Approximate values from a learned model for materials that may not exist

When LuZn3Hf3F21 (C2/c) is calculated with ML-PBE0, the εs is 7.3.

When P41212 Ti5Si4(001) on Pnma Sb2S3(101) is calculated with ML-r2SCAN+rVV10 with HSE06 band edges (remark: this method failed a lab check), the electron injection barrier is 0.71 eV.

When a-Ge28.09Si4.68La0.67O66.56 is calculated with ML-r2SCAN with HSE06's shift (remark: a learned potential made the glass; this method failed a lab check), the predicted Tauc-plot optical bandgap is 5.03 eV.

We ran ML-r2SCAN meta-GGA on TiO(SeO3) (C2/m, no. 12) and found that its compression modulus is 70 GPa.